Estimates from a network trained on simulations for known or invented materials

Task: estimate the ML-DFT-r2SCAN result for the (105) face of tetragonal Al3CuHf2 (space group I-4, No. 82).
Answer: specific surface energy 1.97 J/m^2

Q: What does ML-HSE06 with spin–orbit coupling give for Hg0.1875Cd0.8125S/In0.8125Al0.1875P on InP(001) (remark: this method failed a lab check)?
A: The VBM of Hg0.1875Cd0.8125S relative to In0.8125Al0.1875P is -0.67 eV.

Q: What does ML-r²SCAN+rVV10 give for amorphous Ge44Hf35Se21 oxide (remark: a learned potential made the glass)?
A: The density ρ is 5.62 g/cc.

Q: What does ML-DFT-r2SCAN give for a dilute Fe solute in cubic Sr (strontium) (space group Im-3m, No. 229)?
A: The enthalpy of dissolution of the solute from its elemental form is 1.60 eV.

Q: What does ML-DFT-r2SCAN give for hexagonal VSe (vanadium(II) selenide) (space group P6_3/mmc, No. 194) (at 300 K)?
A: The monoisotopic lattice thermal conductivity is 19.9 W m⁻¹ K⁻¹.

Task: estimate the ML-HSEsol result for orthorhombic Ca3O7Sn2 (space group Cmc2_1, No. 36).
Answer: estimated bandgap 4.52 eV

Task: estimate the ML-DFT-r2SCAN result for the (10-10) face of hexagonal GaSSm2 (space group P6_3/mmc, No. 194).
Answer: specific surface energy 0.78 J/m^2

Q: What does ML-r²SCAN+rVV10 with HSE06 band edges give for CrSi2(10-10) with a Ga(111) overlayer (remark: this method failed a lab check)?
A: The φBn is 1.06 eV.

Task: estimate the ML-DFT-r2SCAN result for orthorhombic Al2Ga2RuTi (space group Ibam, No. 72).
Answer: bulk modulus K 129 GPa

Q: What does ML-r²SCAN+rVV10 give for Ag(110)/monolayer ZrSe3?
A: The Wad (unrelaxed) is 1.18 J/m^2.

Task: estimate the ML-r²SCAN+rVV10 with HSE06 band edges result for InGaO3(10-12) with an YAg(100) overlayer (remark: this method failed a lab check).
Answer: φBn -0.53 eV

Q: What does ML-DD-RSH-CAM with spin-orbit coupling give for orthorhombic CuS2Zn (space group Pna2_1, No. 33)?
A: The estimated bandgap is 1.37 eV.

Task: estimate the ML-r²SCAN+U result for Sc2MgVO6 (space group P21/c) (remark: without LO-TO splitting).
Answer: highest optical phonon frequency at Γ 725 cm⁻¹

Q: What does ML-r²SCAN with HSE06 band edges give for barium-site cobalt in monoclinic Ba2SiO4 (dibarium silicate) (space group P2_1/c, No. 14) (in the growth that favours it most) (remark: further charges may be stable)?
A: The E_form (EF at midgap) is 1.50 eV.

Task: estimate the ML-r²SCAN+D4 result for the (01-12) face of trigonal LiO2Zr (space group P-3m1, No. 164).
Answer: specific surface energy 1.04 J/m^2

Q: What does ML-DFT-r2SCAN give for tetragonal Ga4IrRh3 (space group I4/mmm, No. 139)?
A: The bulk modulus K is 214 GPa.

Task: estimate the ML-DFT-r2SCAN result for the (010) surface of Sc5O4Rh2 (space group Cmcm).
Answer: work function φ 2.55 eV

Task: estimate the ML-DFT-r2SCAN result for Rh and Co on each other's sites in tetragonal CoFeRh2 (space group P4/mmm, No. 123) (charge: 0).
Answer: antisite pair formation energy (nearby sites) 0.20 eV

Q: What does ML-r²SCAN+rVV10 with HSE06 band edges give for chromium-site arsenic in monoclinic Cr2K2S6U (space group C2/m, No. 12) (remark: further charges may be stable)?
A: The (0/-1) charge transition level above the VBM is 1.59 eV.

Q: What does ML-DFT-r2SCAN give for the (110) face of cubic Co4MnTi (space group F-43m, No. 216)?
A: The work function φ is 4.28 eV.

Q: What does ML-BEEF-vdW, on RPBE's structures give for the (211) face of cubic Co3Nb3Si4 (space group Im-3m, No. 229)?
A: The C adsorption energy (BEEF-vdW) is 1.46 eV.

Task: estimate the ML-DFT-r2SCAN result for amorphous Si0.86Hf0.14O2 (remark: a learned potential made the glass).
Answer: dielectric constant κ (static) 4.78

Q: What does ML-r²SCAN+U+rVV10 give for monoclinic NiO5Sn2 (space group P2_1/c, No. 14)?
A: The estimated bandgap is 1.53 eV.

Q: What does ML-DFT-r2SCAN give for the (110) face of cubic Mg24Ni7O32Pb (space group Pm-3m, No. 221)?
A: The DFT-r2SCAN CH3 adsorption energy is 0.52 eV.

Task: estimate the ML-HSE06 with spin–orbit coupling result for the SiGe (Ge fraction 0.8125)–In0.125Al0.375Ga0.5As0.8125P0.1875 heterointerface, (110) orientation, at the in-plane lattice constant of Ge (remark: this method failed a lab check).
Answer: CBM of In0.125Al0.375Ga0.5As0.8125P0.1875 relative to Si0.1875Ge0.8125 0.31 eV

Q: What does ML-r²SCAN+U give for monoclinic K2LiMnO4 (space group C2/m, No. 12)?
A: The mh is 6.5 m₀.

Q: What does ML-DFT-r2SCAN give for triclinic FrH4O5Sb (space group P-1, No. 2)?
A: The ε_inf is 2.66.

Q: What does ML-DFT-r2SCAN give for CoGa deposited on BeTe(001)?
A: The interface energy is 0.92 J/m^2.

Q: What does ML-HSE06+D3 give for monoclinic Bi2Ni4Y (space group P2_1/m, No. 11)?
A: The estimated bandgap is 0.00 eV.

Q: What does ML-DFT-HSE06 give for rhombohedral BaGeLi2Mg2Te2 (space group R-3m, No. 166)?
A: The estimated bandgap is 1.07 eV.

Task: estimate the ML-r²SCAN+rVV10 with HSE06 band edges result for the LuVO4(110)/RbAu(110) heterojunction.
Answer: VBM of LuVO4 relative to RbAu -4.21 eV

Task: estimate the ML-r²SCAN+rVV10 result for the (11-20) face of trigonal ClCsRb8 (space group P3m1, No. 156).
Answer: specific surface energy 0.12 J/m^2